Surrogate-model predictions

Crystal	Space group	System	Functional	Result
CuAu-I ordered As2GaIn	-	Li-for-Ga substitution neighboring a F interstitial defect, alloy with ordered site occupancy	estimated HSE	pairing energy (energy released on pairing) for neutral pair from neutral constituents 1.24 eV
C	Fd-3m	P on C's site next to interstitial vanadium (V, which isn't a vacancy)	ML-HSE	pairing energy (energy released on pairing) for P_C^{0} + vanadium_i^{0} → (P_C-vanadium_i)^{0} 2.96 eV
gallium arsenide	-	C-for-As substitution neighboring a Mg-for-Ga substitution	ML-HSE	pairing energy (energy released on pairing) for C_As^{-} + Mg_Ga^{-} → (C_As-Mg_Ga)^{2-} -0.15 eV
low quartz (silica)	-	O vacancy neighboring a Na interstitial defect	ML-HSE	pairing energy (energy released on pairing) for EF = Ev + Eg/2 -0.02 eV
hafnium oxide	Pca2_1, orthorhombic	Br-for-O substitution neighboring a Sr-for-Hf substitution	ML-predicted HSE	pairing energy (energy released on pairing) for Br_O^{-} + Sr_Hf^{2-} → (Br_O-Sr_Hf)^{3-} 0.46 eV
fluorite calcium fluoride	-	O-for-F substitution neighboring a C interstitial defect	surrogate HSE	pairing energy (energy released on pairing) for O_F^{0} + C_i^{+} → (O_F-C_i)^{+} 2.48 eV
wurtzite beryllium oxide	P6_3mc, hexagonal	Ga-for-O substitution neighboring an I-for-O substitution	surrogate HSE	pairing energy (energy released on pairing) for Ga_O^{+} + I_O^{+} → (Ga_O-I_O)^{2+} 0.77 eV
cubic Y2O3	Ia-3	Sc on Y's site next to interstitial Co	ML-predicted HSE	pairing energy (energy released on pairing) for Sc_Y^{0} + Co_i^{+} → (Sc_Y-Co_i)^{+} 0.26 eV
rutile germanium dioxide	-	Cu interstitial defect neighboring a Fe interstitial defect	surrogate HSE	pairing energy (energy released on pairing) for Cu_i^{0} + Fe_i^{0} → (Cu_i-Fe_i)^{0} 0.87 eV
cassiterite (tin dioxide)	-	Mg-for-Sn substitution neighboring the O vacancy	estimated HSE	pairing energy (energy released on pairing) for neutral pair from neutral constituents 5.06 eV
indium phosphide	-	Al-for-In substitution neighboring a Cd-for-In substitution	estimated HSE	pairing energy (energy released on pairing) for Al_In^{0} + Cd_In^{-} → (Al_In-Cd_In)^{-} 0.01 eV
monoclinic zirconia	-	Ga-for-Zr substitution neighboring a Ni-for-Zr substitution	estimated HSE	pairing energy (energy released on pairing) for n-type limit, EF = Ec -0.13 eV
sinoite (disilicon dinitride oxide)	-	Ga-for-Si substitution neighboring an I-for-O substitution	estimated HSE	pairing energy (energy released on pairing) for p-type limit, EF = Ev 2.1 eV
sapphire (alumina)	-	Ge-for-Al substitution neighboring a Ta-for-Al substitution	ML-HSE	pairing energy (energy released on pairing) for Ge_Al^{-} + Ta_Al^{2-} → (Ge_Al-Ta_Al)^{3-} 1.01 eV
aluminum nitride	-	Ca-for-Al substitution neighboring a Fe interstitial defect	ML-estimated HSE	pairing energy (energy released on pairing) for Ca_Al^{-} + Fe_i^{2+} → (Ca_Al-Fe_i)^{+} 1.61 eV
magnesium oxide	-	P-for-Mg substitution neighboring a Na interstitial defect	estimated HSE	pairing energy (energy released on pairing) for neutral pair from neutral constituents 2.35 eV